Estimates, from a fitted model

Columns: ML-estimated energy gap [eV]; ML-estimated θ_D [K]
CrAsO₄ (chromium arsenate) 3.19, 542
LiS8In4Al 2.46, 279
Ta₂Rb₃AsSe₁₁ 1.53, 151
MoZn₈Dy₆K₂O₂₁ 3.26, 389
Na₀.₆Li₀.₄AlTe₂ 2.53, 178
NaInS₀.₅₅O₁.₄₅ 3.16, 379
POs₀.₉₈I₀.₀₂S 1.40, 490
NaBr₁₅ 2.04, 113
Br₆Ba₄Te 4.24, 167
Eu₁.₉Nd₀.₁PBr 1.19, 209
Cu₂.₉₅Cl₀.₀₅N 1.34, 317
KGe0.75Sn0.25AsS5 2.32, 221
S₀.₈₆Se₀.₁₄ 2.43, 173
La2GeCoO6 2.21, 443
MoEu₂Se₄ 0.99, 204
Zn₀.₆₅Mn₀.₃₅Bi₂Se₄ 0.72, 176
BrPS 2.75, 165
Cr₅Pr₃Cs₄S₁₄ 1.48, 260
Sb₀.₂P₀.₈ 0.45, 281
NdLiSO 3.94, 370
Hg2S4Sn 1.91, 170
Cs0.08Rb0.92H (Fm-3m) 4.65, 179
Cu₀.₄₂Bi₁.₉Sb₀.₁Se₃ 0.64, 161
AlBaH₅ 3.65, 375
Eu₅As₂O₁₀Cl 2.54, 323
In₂BaSiS₆ 3.10, 245
Sn₀.₉₅Ge₀.₀₅S₂ 2.23, 228
Hg₀.₉₅Ca₀.₀₅O 2.25, 150
TlCu(VSe4)2 0.75, 180
Ca₃Se₃O₁₀ 5.01, 383
Na3Eu3GaAs4 0.86, 224
PrTaO₄ (praseodymium orthotantalate) 4.40, 404